Estimated by a model fitted to DFT

Within ML-estimated r2SCAN+rVV10, Pd7Se2(001)/ZrPtGe(100) is found to have an ideal work of separation (W_sep) of 4.33 J/m2. Within ML-estimated r2SCAN+rVV10, SrS(100)/PbBr2(100) is found to have an ideal work of separation (W_sep) of 0.59 J/m2. CuS(0001)/Ir(110) was studied in ML-estimated r2SCAN+rVV10, where its ideal work of separation (W_sep) equals 2.88 J/m2. Within ML-estimated r2SCAN+rVV10, P6/mmm ThNi2(10-10) on I4/mmm NbPd3(001) is found to have an ideal work of separation (W_sep) of 4.52 J/m2. P6/mmm LaGa2(10-11) on P6/mmm YGa2(0001) was studied in ML-estimated r2SCAN+rVV10, where its ideal work of separation (W_sep) equals 1.99 J/m2. Within ML-estimated r2SCAN+rVV10, I4/mmm TiAl3(001) on P-3m1 Ta2C(0001) is found to have an ideal work of separation (W_sep) of 4.8 J/m2. Within ML-estimated r2SCAN+rVV10, VIr3(111)/ZrIr3(111) is found to have an ideal work of separation (W_sep) of 6.19 J/m2. R-3c IrF3(01-12) on P-1 HfZrO4(001) [baddeleyite (001)] was studied in ML-estimated r2SCAN+rVV10, where its ideal work of separation (W_sep) equals 2.58 J/m2. R-3c Ti2O3(01-12) on Pca21 HfO2(210) was studied in ML-estimated r2SCAN+rVV10 (remark: this method failed a lab check: work of separation), where its ideal work of separation (W_sep) equals 2.28 J/m2. Within ML-estimated r2SCAN+rVV10, I4/mcm TiSb2(101) on Fm-3m Xe(100) (remark: this method failed a lab check: work of separation) is found to have an ideal work of separation (W_sep) of 0.18 J/m2. VB2(10-12)/CuTe(001) was studied in ML-estimated r2SCAN+rVV10, where its ideal work of separation (W_sep) equals 1.46 J/m2. CoAl(110)/MgI2(0001) was studied in ML-estimated r2SCAN+rVV10 (remark: this method failed a lab check: work of separation), where its ideal work of separation (W_sep) equals 0.21 J/m2. MgO2H2(0001)/La2Pd2O5(110) was studied in ML-estimated r2SCAN+rVV10, where its ideal work of separation (W_sep) equals 0.98 J/m2. Within ML-estimated r2SCAN+rVV10, Si3Ge(112) [diamond structure (110)]/ZnF2(110) is found to have an ideal work of separation (W_sep) of 1.2 J/m2. a Nb(110) coating on Pd2Si(11−21) was studied in ML-estimated r2SCAN+rVV10 (remark: this method has passed no lab check, and failed one on pairs that react), where its separation work equals 3.75 J/m2. Within ML-estimated r2SCAN+rVV10, Pnma NiGe(001) on P-3m1 SrMg2As2(10-11) (remark: this method failed a lab check: work of separation) is found to have an ideal work of separation (W_sep) of 1.05 J/m2.